ML-r2SCAN gives a neutral Nb vacancy in Ba3Nb4O12 (Im-3m) (Nb-rich) a formation energy E_f of 3.38 eV.
ML-r2SCAN+rVV10 predicts that cubic LuMg(100) on a monoclinic HgCdO2(100) substrate (remark: this method failed a lab check) has an ideal work of separation of 5.70 J/m².